Output of a DFT surrogate

Calculations on crystalline Ta3TcC4 on amorphous HfO2 with ML-r2SCAN (remark: a learned potential made the glass) yield an unrelaxed Wad of 1.84 J/m².